Approximate values: calculated results with some random noise added.

According to approximate r2SCAN, the interfacial interstitial energy relative to the main interface site for Cl_i at the Ge/Si(110) heterointerface (1.59×10¹⁴ cm⁻²) (remark: another sort of site lies lower) equals about 0.01 eV.
Question: For H_i at the Ge/Si(110) heterointerface (1.59×10¹⁴ cm⁻²), what is the solute energy difference (germanium interior minus silicon interior) in approximate r2SCAN? Answer: about 0.2 eV.
Entry for Si on the Hf site neighboring Mg on the Hf site in monoclinic HfO2 (P2_1/c) (remark: the host may rearrange around Mg_Hf–Si_Hf(+1); a lower state of Mg_Hf–Si_Hf(+1) may be missing; the host may rearrange around Mg_Hf–Si_Hf(0)): approximate r2SCAN (+1/0) defect level above the top of the valence band = -0.63 eV.
Modelling an As vacancy neighboring a Ga antisite on the As site in zinc-blende AsGa (F-43m) (remark: Ga_As–v_As(-3) can rearrange into a lower defect; Ga_As–v_As can rearrange into a lower defect; v_As can rearrange into a lower defect) with approximate HSE06, one finds that the binding energy (positive = bound) for (Ga_{As}-V_{As})[-3] formed from Ga_{As}[-2] + V_{As}[-1] is about 0.0 eV.
Property: metastable (+3/+2) defect level below the bottom of the conduction band; system: C on the N site in alpha-GaN (remark: the host may rearrange around C_N(+3)); approximate HSE06 value: 2.34 eV.
We report the approximate r2SCAN+rVV10 W_sep for the cadmium(0001)/anatase-type titanium dioxide (001) interface (remark: this method failed a lab check: a work of adhesion's change between two substrates) as 0.2 J m⁻².
Approximate r2SCAN+rVV10 with HSE06 band edges puts the valence-band edge of the film above that of the substrate for tetragonal Th2N2Te(101)/t-ZrO2(101) at 3.1 eV.
